Properties predicted by machine learning for materials that may not exist:

Formula	Space group	Theory	Result
tetragonal Ba3Lu2O5Se	No. 123	ML-r²SCAN	optical dielectric constant 4.4
monoclinic Rb4NaTa5O15	No. 6	ML-r²SCAN	electronic contribution to the dielectric constant from r2SCAN 4.6
orthorhombic Y4SiRuO11	No. 19	ML-HSE06	optical dielectric constant 4.4
tetragonal TaNbP18O50	No. 82	ML-r²SCAN	optical dielectric constant 2.6
tetragonal ZnGa2SiAs4	No. 121	ML-r²SCANh	optical dielectric constant 10
CsVCl3	P63/mmc	ML-r²SCAN+U+rVV10 and HSE06	optical dielectric constant 3.0
monoclinic Fr2CeAg2Te4	No. 12	ML-r²SCAN and r²SCAN+rVV10	optical dielectric constant 7.8
CaMg8ZrTeO14	C2	ML-r²SCAN	electronic contribution to the dielectric constant from r2SCAN 3.3
ZnInCrS4	Imma	ML-r²SCAN and r²SCAN+rVV10	optical dielectric constant 7.3
rhombohedral LaRhF6	No. 148	ML-r²SCAN+U and HSE06	optical dielectric constant 2.5
orthorhombic Lu3GaO6	No. 36	ML-r²SCAN	optical dielectric constant 3.9
rhombohedral vanadium(V) oxyfluoride	No. 148	ML-r²SCAN	electronic contribution to the dielectric constant from r2SCAN 2.6
cubic LiAg3O2	No. 205	ML-r²SCAN	optical dielectric constant 7.2
cubic GeReO4	No. 198	ML-r²SCANh	optical dielectric constant 4.0
rhombohedral Sc2SiBiO6	No. 148	ML-r²SCAN	electronic contribution to the dielectric constant from r2SCAN 5.2
tetragonal ordered Sn0.875Ge0.125Cl4	No. 127	ML-r²SCAN and r²SCAN+rVV10	optical dielectric constant 3.0
triclinic LuAu2CrS4	No. 1	ML-HSE06	optical dielectric constant 7.8
triclinic Ac4FeGa3O12	No. 2	ML-HSE06	optical dielectric constant 4.5
monoclinic LiLuP4O12	No. 15	ML-HSE06	optical dielectric constant 2.5
monoclinic KNa2NiO2	No. 14	ML-r²SCAN	optical dielectric constant 3.5
monoclinic ordered K0.2Na0.8Cl	No. 12	ML-HSE06	optical dielectric constant 2.4
Sc6ReO12	R-3	ML-HSE06	optical dielectric constant 4.6
tetragonal MgGa2Te4	No. 82	ML-r²SCANh	optical dielectric constant 7.3
KLiLuBeF7	P21/m	ML-HSE06	optical dielectric constant 2.0